Task: estimate the ML model of a learned potential result for amorphous Si28.6Mg6.8Ti2.3O49.9N12.5.
Answer: density 2.56 g/cm³